# Predictions of a model fitted to DFT for materials that may not exist (not calculations)

tetragonal Mg₃Zr₂S₇ (magnesium zirconium sulfide) in I4/mmm was studied in ML-r2SCAN+rVV10 and r2SCAN, where its conduction-band Fröhlich electron–phonon coupling constant equals 1.5. Within ML-DFT (r2SCAN), triclinic BaSbF₇ in P1̄ is found to have a conduction-band Fröhlich electron–phonon coupling constant of 7. Within ML-r2SCAN+rVV10 and r2SCAN, Ge4Se3S in P-1 is found to have a conduction-band Fröhlich electron–phonon coupling constant of 0.4. Within ML-DFT (r2SCAN), rhombohedral Ac₃GdY₁₂O₂₄ (actinium gadolinium yttrium oxide) in R32 is found to have a conduction-band Fröhlich electron–phonon coupling constant of 2.1. Within ML-DFT (r2SCAN), rhombohedral YNd₃(BO₃)₄ in R32 is found to have a conduction-band Fröhlich electron–phonon coupling constant of 5. Within ML-DFT (r2SCAN), trigonal MoH₆N₄ in P3̄1c is found to have a conduction-band Fröhlich electron–phonon coupling constant of 2.7. Within ML-DFT (r2SCAN), monoclinic SnNb₂O₇ (tin niobium oxide) in C2/c is found to have a conduction-band Fröhlich electron–phonon coupling constant of 2.5. Within ML-r2SCAN+rVV10 and r2SCAN, orthorhombic CsGa₃Sb₄ (cesium gallium antimonide) in C222 is found to have a conduction-band Fröhlich electron–phonon coupling constant of 0.15.